Estimates for ideal, clean interfaces

## film of Cr(110) on TbAs(100)
ML-r2SCAN+rVV10 results
work of separation W_sep: 2.5 J m⁻²

## P4/mmm FePt(001) on P-3m1 PdTe2(0001)
ML-r2SCAN+rVV10 results
work of separation W_sep: 2.3 J m⁻²

## film of ZrRh3(100) on RhTe(10-11)
ML-r2SCAN+rVV10 results
work of separation W_sep: 3.1 J m⁻²

## film of InGaP2(100) [zincblende (110)] on Li3Sb(110)
ML-r2SCAN+rVV10 results
work of separation W_sep: 0.9 J m⁻²